# Estimates from a network trained on simulations for known or invented materials

ML-DD-r2SCANH with spin-orbit coupling predicts that SrCu2GeS4 [Pbcm] has an estimated band gap of 2.6 eV.
ML-r2SCAN+rVV10 predicts that the (0001) surface of Sc2ZrS [R3m] has a surface energy of 1.4 J/m².
ML-r2SCAN+rVV10 with HSE06 band edges predicts that a Co(10-10) contact to ML Bi2Se3 (remark: this method failed a lab check) has an electron barrier of -0.6 eV.
ML-HSE06 hybrid DFT predicts that PbTcO3 [R-3c] has a formation energy of -1.3 eV per atom.
ML-r2SCAN+rVV10 gives Ba2CdISe5 [C2] a hole mass of 1.3 m_e.
ML-r2SCAN meta-GGA gives amorphous Ga27Ta9Y3.1O47.5N13.4 (remark: a learned potential made the glass) a formation energy of -2.2 eV/atom.
ML-r2SCAN meta-GGA gives amorphous As47Sr32Al21 oxynitride with 22% N (remark: a learned potential made the glass) a formation energy of -2.3 eV/atom.
ML-r2SCAN+rVV10 gives Tl2Cr2GeTe6 [C2/m] a formation energy of -0.3 eV per atom.
ML-HSE06+SOC predicts that the In0.375Ga0.625As0.75P0.25–MgS heterointerface, strained to GaAs (110) (remark: this method failed a lab check) has an electron barrier from the first layer into the second of 0.7 eV.
ML-r2SCAN meta-GGA gives LaNiSb [F-43m] (T = 300 K) an isotopically pure lattice thermal conductivity of 2.1 W/(m K).
ML-r2SCAN meta-GGA predicts that Mg2ZnF6 [Pnnm] has an electronic permittivity of 2.0.
ML-r2SCAN+rVV10 predicts that Ni5As4Se(11-20) surface [R3m] has a work function of 5.0 eV.
ML-r2SCAN meta-GGA gives Ra13Nb16O48 [P4/mmm] an estimated band gap of 0.0 eV.
ML-r2SCAN meta-GGA predicts that CaYV7Ni(11-20) surface [P6/mmm] has a work function of 3.5 eV.
ML-r2SCAN meta-GGA gives Al10In3BP6N20 [P21/m] an electronic permittivity by r2SCAN of 5.1.
ML-r2SCAN+rVV10 with HSE06 band edges predicts that P4/mmm K2PtCl4(100) on P63/mmc WSe2(0001) has a valence offset (film less substrate) of -0.2 eV.
ML-r2SCAN+rVV10 with HSE06 band edges predicts that cubic ZnTe(110)/rhombohedral NaRhO2(10-14) has a valence offset (film less substrate) of 0.3 eV.
ML-r2SCAN+rVV10 with HSE06 band edges predicts that a Pb(100) contact to ML arsenene (remark: this method failed a lab check) has an electron barrier of 0.6 eV.
ML-r2SCAN+rVV10 predicts that face-centered cubic Pt(111)/monoclinic Ba3As14(010) (remark: this method failed a lab check) has a work of separation of 2.3 J/m².
ML-r2SCAN+rVV10 with HSE06 band edges gives Ag(111) on LiYF4(101) (scheelite structure) an electron barrier of 4.2 eV.
ML-r2SCAN with HSE06's shift predicts that amorphous tantalum niobium yttrium oxide (Ta0.7Nb0.21Y0.09O2.41) (remark: a learned potential made the glass; this method failed a lab check) has an estimated Tauc gap of 4.5 eV.
ML-HSE06 hybrid DFT gives Ge_Sb in Sr2MgBiSb [Cmc21] (remark: further charges may be stable) a transition level above valence band (0/-1) of 0.3 eV.
ML-r2SCAN meta-GGA predicts that CeBiHf6Ge8O32 [I-4] has a bulk modulus of 212 GPa.
ML-r2SCAN meta-GGA gives Ti4CAs2P [P-3m1] a formation energy of -1.1 eV per atom.